Estimates from a network trained on simulations for known or invented materials (not first-principles results).

Calculations on ZrO2-SiO2-HfO2 glass (molar ratio 53:27:20) with ML-r2SCAN+rVV10 (remark: a learned potential made the glass) yield a formation energy per atom of -3.47 eV atom⁻¹.

Calculations on a vacant As site (Va_{As}) in tetragonal ordered Cd0.5Zn0.5SiAs2 (I-4) with ML-hybrid DFT (HSE06) (remark: further charges may be stable) yield a (0/-) CTL above the VBM of 0.59 eV.

With ML-DFT (r2SCAN), we obtain for orthorhombic ScInB2(001) surface (Pnma) a workfunction of 4.11 eV.

Calculations on triclinic Mg8TaCdSiN9 (P-1) with ML-DFT (r2SCAN) yield a B0 of 133 GPa.

With ML-DFT (r2SCAN), we obtain for Al2O3–TiO2–HfO2 glass (52.7 mol% Al2O3, 26 mol% TiO2, 21.4 mol% HfO2) (remark: a learned potential made the glass) a dielectric constant κ (static) of 12.7.

With an ML model of a learned potential, we obtain for amorphous Sm47Y24Si24Ti5 oxide a density of 5.05 g/cm³.

With ML-r2SCAN+rVV10, we obtain for monoclinic C18H17N3O (P21) a predicted band gap of 3.04 eV.

Calculations on triclinic PBr3(010) surface (P-1) with ML-r2SCAN+rVV10 yield an ionization potential (IP) of 6.68 eV.